{"formula": "a-SiMgTiOxNy (Si:Mg:Ti = 59:31:10, O:N = 94:6)", "xc": "ML-r2SCAN", "remark": "a learned potential made the glass", "formation energy [eV/atom]": -2.82}
{"formula": "a-SiYOxNy (Si:Y = 95:5, O:N = 88:12)", "xc": "ML-r2SCAN", "remark": "a learned potential made the glass", "formation energy [eV/atom]": -2.68}